Crystal & Space group & System & Theory & Remark & Result \\
\hline
orthorhombic Pt$_{2}$SnW & Pmn2$_{1}$ & - & ML-r2SCAN meta-GGA & - & shear modulus 69 GPa \\
FeLu–a-ZrO$_{2}$ interface & - & - & ML-r2SCAN meta-GGA & a learned potential made the glass; this method failed a lab check & effective work function 3.56 eV \\
Sc5Si3 on InGaP2(110) & - & - & ML-r2SCAN with HSE06 band edges & this method failed a lab check & electron barrier 0.70 eV \\
monoclinic AlNS$_{2}$Y$_{4}$ & P2/m & - & ML-r2SCAN meta-GGA & - & plasma frequency 2.75 eV \\
LaAl$_{0.5}$Lu$_{0.5}$O$_{3}$/KTa$_{0.5}$Nb$_{0.5}$O$_{3}$ interface, pseudomorphic on K$_{0.5}$Ag$_{0.5}$NbO$_{3}$(001) & - & - & an ML model of a dielectric-dependent hybrid+SOC & this method failed a lab check & electron barrier from the first layer into the second -3.47 eV \\
Na3Nb5Ag2S4O6F10 & I-4m2 & (100) surface & ML-r2SCAN meta-GGA & - & ionization energy 5.53 eV \\
monoclinic F$_{6}$K$_{5}$Na & Pc & - & ML-r2SCAN meta-GGA & - & formation energy -2.92 eV per atom \\
orthorhombic Cu$_{5}$O$_{19}$Yb$_{10}$ & Immm & - & ML-r2SCAN meta-GGA & - & shear modulus 73 GPa \\
hexagonal MgTh & P6$_{3}$/mcm & - & ML-HSE06 hybrid DFT & - & predicted band gap 0.00 eV \\
Ag (110) [Fm$\bar{3}$m] contact on Ga$_{2}$O$_{3}$ (100) [C2/m] & - & - & ML-r2SCAN+rVV10 with HSE06 band edges & this method failed a lab check & electron barrier 0.17 eV \\
trigonal CaO$_{6}$SbV & P312 & - & ML-r2SCAN meta-GGA & without LO-TO splitting & highest zone-center phonon 713 cm⁻¹ \\
CsAg2Ge2SbO8 & Ima2 & (110) surface, from the bulk band edges & ML-HSE06 hybrid DFT & - & ionization energy 6.61 eV \\
monoclinic B$_{2}$Ca$_{3}$S$_{6}$ & C2/c & sulfur-site chlorine, Δμ at the growth limit of lowest defect ΔH$_{f}$ & ML-r2SCAN+rVV10 with HSE06 band edges & further charges may be stable & formation energy with Fermi level in mid gap 1.40 eV \\
monolayer MoS2 on TiN(110) & - & - & ML-r2SCAN+rVV10 with HSE06 band edges & this method failed a lab check & electron barrier 0.33 eV \\
tetragonal Fe$_{4}$Ir$_{5}$Rh$_{6}$Te$_{30}$(110) surface & I$\bar{4}$m2 & - & ML-r2SCAN meta-GGA & - & work function 4.85 eV \\
triclinic GaGeNi$_{8}$Ti$_{6}$ & P1 & - & ML-r2SCAN+rVV10 & - & bulk modulus 182 GPa \\
triclinic Cs$_{3}$Li$_{2}$O$_{14}$S$_{2}$Ta$_{3}$ & P$\bar{1}$ & tantalum-site niobium, Δμ at the growth limit of lowest defect ΔH$_{f}$ & ML-r2SCAN with HSE06 band edges & further charges may be stable & formation energy with Fermi level in mid gap 0.54 eV \\
triclinic B$_{2}$N$_{4}$O$_{3}$S$_{2}$Zr$_{4}$ & P$\bar{1}$ & evaluated at temperature T = 300 K & ML-r2SCAN meta-GGA & - & isotopically pure lattice thermal conductivity 8.1 W/(m K) \\
Pd (001) on HfO$_{2}$ (101) (tetragonal zirconia type) & - & - & ML-r2SCAN+rVV10 with HSE06 band edges & - & electron barrier 2.96 eV \\
Bi3S4F & C2/m & - & ML-r2SCAN+rVV10 & - & formation energy -0.73 eV per atom \\
orthorhombic F$_{3}$NaNbO$_{4}$V & I222 & - & ML-r2SCAN meta-GGA & without LO-TO splitting & highest zone-center phonon 994 cm⁻¹ \\
monoclinic NaO$_{6}$VW(010) surface & Cc & from the bulk band edges & ML-HSE06 hybrid DFT & - & ionization energy 8.82 eV \\
amorphous Mo71N23H6 at 2.236 g/cm³ & - & - & ML-r2SCAN+rVV10 & a learned potential made the glass & Young's modulus 217 GPa \\
rhombohedral F$_{6}$HOs & R$\bar{3}$ & evaluated at temperature T = 300 K & ML-r2SCAN meta-GGA & - & isotopically pure lattice thermal conductivity 1.70 W/(m K) \\
monoclinic Gd$_{2}$O$_{5}$Te & P2$_{1}$/c & - & ML-r2SCAN meta-GGA & - & static dielectric constant 17.9 \\
CaGa5Si3 & C2/m & - & ML-DFT (PBEsol) & - & phonon-limited resistivity at 300 K 45.2 μΩ cm \\
Mo$_{3}$Si/InAlP$_{2}$ (110) contact & - & - & ML-r2SCAN meta-GGA & - & interface energy 1.42 J/m² \\
monoclinic HfOSe & Pc & - & ML-r2SCAN meta-GGA & - & formation energy -2.65 eV per atom \\
amorphous gallium-indium-antimony-selenium (20 at.% Ga, 7 at.% In, 6 at.% Sb and 67 at.% Se) & - & - & ML-r2SCAN+rVV10 & a learned potential made the glass & formation energy -0.41 eV/atom \\
trigonal HfInS$_{2}$ & P3m1 & - & ML-r2SCAN+rVV10 & - & formation energy -1.29 eV per atom \\
I dissolved in Ni at 600 K & - & - & ML-r2SCAN meta-GGA & - & free energy of segregation to grain boundaries -1.33 eV \\
tetragonal AuSc$_{2}$Sn$_{2}$ & P4/mbm & - & ML-r2SCAN meta-GGA & - & plasma frequency 3.02 eV \\